Estimates for ideal, clean interfaces

crystal  theory  ideal work of separation [J/m²]
Im-3m Ta(110) on P-3m1 Ni2In3(0001)  ML-estimated r²SCAN+rVV10  3.12